compound  space group  system  theory  ionization potential (IP) [eV]
(110) M-GdNbO$_{4}$ surface  -  from the bulk band edges  ML-DFT (r2SCAN)  5.54
(001) Ba$_{2}$AlS$_{4}$ surface  No. 2  from the bulk band edges  ML-r2SCAN+rVV10  4.03
Ba2SiP4  I-42d  (211) surface, from the bulk band edges  ML-hybrid DFT (HSE06)  4.13
(101) Li$_{2}$GaAlTe$_{4}$ surface  No. 121  from the bulk band edges  ML-r2SCAN+rVV10  5.51
(10$\bar{1}$) CaSiO$_{3}$ surface  No. 15  from the bulk band edges  ML-hybrid DFT (HSE06)  8.54
(11$\bar{2}$0) ZnSnS$_{2}$ surface  No. 186  from the bulk band edges  ML-hybrid DFT (HSE06)  5.32
(11$\bar{2}$2) Ba$_{3}$Ra$_{2}$Si$_{10}$O$_{25}$ surface  No. 188  from the bulk band edges  ML-hybrid DFT (HSE06)  7.55
(100) CaBi$_{4}$S$_{7}$ surface  No. 8  from the bulk band edges  ML-DFT (r2SCAN)  5.48
(10$\bar{1}$) RbCrO$_{3}$Br surface  No. 14  from the bulk band edges  ML-hybrid DFT (HSE06)  8.24
CsKSn6As3P3  P212121  (011) surface, from the bulk band edges  ML-r2SCAN+rVV10  4.03
(102) BeGeAsP surface  No. 24  from the bulk band edges  ML-DFT (r2SCAN)  5.32
(21$\bar{3}$4) ZrNb$_{3}$O$_{6}$ surface  No. 148  from the bulk band edges  ML-DFT (r2SCAN)  3.79
(010) MgGeO$_{3}$ surface  No. 15  from the bulk band edges  ML-DFT (r2SCAN)  7.15
CuBTe2  I-42d  (110) surface, from the bulk band edges  ML-DFT (r2SCAN)  4.55
(301) Gd$_{2}$TiO$_{5}$ surface  No. 62  from the bulk band edges  ML-hybrid DFT (HSE06)  7.13
(010) C$_{8}$H$_{8}$CoN$_{4}$O$_{2}$S$_{2}$ surface  No. 14  from the bulk band edges  ML-r2SCAN+rVV10  5.17
(11$\bar{2}$3) La$_{2}$CdRuO$_{6}$ surface  No. 148  from the bulk band edges  ML-hybrid DFT (HSE06)  5.16
(001) CaCuF$_{4}$ surface  No. 140  from the bulk band edges  ML-hybrid DFT (HSE06)  9.57
(001) BaCu$_{2}$(BO$_{3}$)$_{2}$ surface  No. 121  from the bulk band edges  ML-hybrid DFT (HSE06)  3.89
(10$\bar{1}$0) KSrLaBr$_{6}$ surface  No. 163  from the bulk band edges  ML-r2SCAN+rVV10  7.15
(101) SnO$_{2}$ surface  No. 136  from the bulk band edges  ML-hybrid DFT (HSE06)  8.56
NaCaGd2AlTiO8  P-421m, tetragonal  (100) facet, from the bulk band edges  ML-DFT (r2SCAN)  5.45
(001) BiAsS$_{3}$ surface  No. 62  from the bulk band edges  ML-r2SCAN+rVV10  5.71
(01$\bar{1}$4) ZrW$_{2}$O$_{8}$ surface  No. 164  from the bulk band edges  ML-hybrid DFT (HSE06)  9.87
(20$\bar{1}$) In$_{4}$TiO$_{8}$ surface  No. 12  from the bulk band edges  ML-DFT (r2SCAN)  8.34
(11$\bar{1}$) C$_{12}$H$_{12}$Cl$_{4}$Cu$_{2}$B$_{6}$ surface  No. 15  from the bulk band edges  ML-hybrid DFT (HSE06)  5.81
(010) GaSiAs$_{2}$ surface  No. 12  from the bulk band edges  ML-hybrid DFT (HSE06)  5.26
(110) MgSeO$_{4}$·H$_{2}$O surface  No. 15  from the bulk band edges  ML-DFT (r2SCAN)  8.71
(011) PbS surface  No. 62  from the bulk band edges  ML-hybrid DFT (HSE06)  4.95
(112) Li$_{3}$ScF$_{6}$ surface  No. 63  from the bulk band edges  ML-DFT (r2SCAN)  9.59
(001) CsUO$_{3}$Cl surface  No. 11  from the bulk band edges  ML-hybrid DFT (HSE06)  7.55
(11$\bar{2}$0) In$_{6}$MoO$_{12}$ surface  No. 148  from the bulk band edges  ML-DFT (r2SCAN)  6.05